Surrogate-model predictions

With ML-HSE06, we obtain for B on Si's site next to Cu on Si's site in α-quartz SiO2 (remark: shallow levels aren't counted) a -1/-2 level, VBM-referenced of 3.18 eV.
Calculations on a complex of P in place of one O atom and interstitial Na in α-Al2O3 with ML-HSE06 (remark: shallow levels aren't counted) yield a ε(0/-2) above the valence band maximum of 7.84 eV.
With surrogate HSE06, we obtain for the Re_Al substitutional defect and one Hf atom in place of a host Al atom on neighbouring sites in wurtzite AlN in P63mc (remark: shallow levels aren't counted) a +3/+2 level relative to the VBM of 1.53 eV.
Calculations on Ag on the Hf site paired with a Mn_i interstitial in polar orthorhombic HfO2 with ML-predicted HSE06 (remark: shallow levels aren't counted) yield a -3/-4 charge-state transition energy above the VBM of 5.16 eV.
Calculations on the Li_Zr-Si_Zr pair in monoclinic ZrO2 with ML-predicted HSE06 (remark: shallow levels aren't counted) yield a transition level for -1/-3 relative to the VBM of 1.83 eV.
Calculations on Cd occupying one Ga site next to Zn at a site normally held by Ga in wurtzite GaN in P63mc with surrogate HSE06 (remark: shallow levels aren't counted) yield a (-1/-2) level measured from the valence band maximum of 1.23 eV.
With ML-HSE06, we obtain for Ca on In's site next to N on O's site in bixbyite In2O3 (remark: shallow levels aren't counted) a +1/-1 level, VBM-referenced of 2.24 eV.
Calculations on a complex of an extra, interstitial Cu atom and a Ga interstitial in β-Ga2O3 with ML-HSE06 (remark: shallow levels aren't counted) yield a +2/0 level, VBM-referenced of 4.09 eV.
With ML-predicted HSE06, we obtain for Ga replacing an O atom next to a Zn atom occupying a Hf site in Hf0.5Zr0.5O2 in hafnia's polar orthorhombic form, with Hf and Zr in alternate (001) planes (remark: shallow levels aren't counted) a (-3/-4) level measured from the valence band maximum of 4.7 eV.